Within ML-r²SCAN, hexagonal W₂C(112̄3) in P6₃mc, no. 186 is found to have a work function of 4.45 eV.